According to ML-r2SCAN, the (010) surface of Sc3Zr2TaN6 [C2/m, monoclinic] has a work function of 2.11 eV.

At the ML-r²SCAN+rVV10 level, CuAlNOF6 [C2/m, monoclinic] shows an energy of formation of -2.30 eV/atom.

According to ML-HSE06 + SOC, Cd0.75Mg0.25Se/GaSb on Al0.9375Ga0.0625Sb(001) (remark: this method failed a lab check) has a hole barrier from the first layer into the second of -1.61 eV.

According to ML-r2SCAN, NbGa3 on InGaP2(110) has an interface energy of 0.99 J/m².

According to ML-r²SCAN+rVV10, averaged at 300 K, Sr4Mn2Ga3O5 [P-4, tetragonal] has a mean hole mass of 1.13 mₑ.

At the ML-r²SCAN+rVV10 level, C15 YRh2 (100) on cubic calcium sulfide (100) (remark: this method failed a lab check) shows a work of separation of 1.40 J/m².

According to ML-r2SCAN, the InGaAs2 (001)–TiIr interface has an interface energy of 0.73 J/m².

At the ML-r²SCAN+rVV10 with HSE06 band edges level, Ga substituting for Zn (GaZn) in Zn4TeSeS2 [I-42m, tetragonal] (in the growth that favours it most) (remark: further charges may be stable) shows a formation energy with Fermi level in mid gap of 0.15 eV.

At the ML-r2SCAN level, the (112) surface of ReAl3 [I4/mmm, tetragonal] shows a work function of 4.49 eV.

According to ML-r2SCAN, LaHfPt2Al [I-4m2, tetragonal] has a predicted band gap of 0.00 eV.

At the ML-r2SCAN level, Nd5Ge3N [P63/mcm] shows an energy of formation of -1.07 eV/atom.

According to ML-HSE06 + SOC, the interface of germanium with InxAl1−xAs (x = 0.25), pseudomorphic on ZnTe(110) (remark: this method failed a lab check) has a hole barrier from the first layer into the second of 0.91 eV.

At the ML-PBEsol level, InCoIr2 [P4/mmm, tetragonal] shows an energy of formation of 0.05 eV/atom.

According to ML-r²SCAN+rVV10, the (101) surface of In2Se2S [Imm2, orthorhombic] (from the bulk band edges) has an ionization energy of 6.25 eV.

At the ML-r2SCAN level, Zr4BiSi [P4/mcc, tetragonal] shows a plasma frequency of 3.01 eV.

At the ML-r²SCAN+rVV10 level, amorphous AlAsSbTe (atomic ratio Al:As:Sb:Te = 16:26:9:49) (remark: a learned potential made the glass) shows a density of 5.15 g/cm³.

According to ML-r²SCAN+rVV10, Fm-3m CaO(100) on Pnnm RuSb2(101) (remark: this method failed a lab check) has a work of separation of 0.68 J/m².

According to ML-r²SCAN+rVV10, BaAs2S4 [P1, triclinic] has a shear modulus of 10.3 GPa.

At the ML-r2SCAN level, SrCoPtAl5 [Imm2, orthorhombic] shows an energy of formation of -0.60 eV/atom.

According to ML-r2SCAN, La9In9CoSi6Pd2 [P3m1] has a predicted band gap of 0.00 eV.

At the ML-HSE06 level, Na3MgFe2(PO4)3 [C2/c, monoclinic] shows a predicted band gap of 3.90 eV.

According to ML-r²SCAN with HSE06 band edges, Si on Al's site in LaAlO3 [R-3c] (in the growth that favours it most) (remark: further charges may be stable) has a formation energy with Fermi level in mid gap of -0.28 eV.

According to ML-r2SCAN, BiIn3(BO3)4 [R32, rhombohedral] has a static permittivity of 13.6.

At the ML-PBEsol level, TlDy2 [P-3m1, trigonal] shows an energy of formation of -0.30 eV/atom.

According to ML-HSE06, B substituting for Si (BSi) in SiO2 [C2221, orthorhombic] (remark: further charges may be stable) has a transition level above valence band (0/-1) of 1.90 eV.

At the ML-r²SCAN+rVV10 level, K3PaSn2Te6 [C2/m] shows a hole mass of 0.87 m_e.

According to ML-r²SCAN+rVV10, trigonal Zr5Te6 (11-20) on tetragonal hafnium oxide (100) (remark: this method failed a lab check) has a work of separation of 1.46 J/m².

According to ML-r2SCAN, the 6H-SiC (0001)–PdGa5 interface has an interface energy of 1.36 J/m².

According to ML-RPBE, the (101) surface of Sr3Ag [P4/mmm] has an adsorption energy of CH3 by RPBE of 0.47 eV.

According to ML-HSE06, As vacancy in CdGa2SiAs4 [I-42m] (remark: further charges may be stable) has a transition level above valence band (+1/0) of 0.72 eV.

According to ML-HSE06, CaMgO2 [P4/n, tetragonal] has an electronic permittivity of 2.97.

At the ML-DD-r²SCANH with spin-orbit coupling level, Cs2Ce2SeS3 [P3m1, trigonal] shows a predicted band gap of 2.80 eV.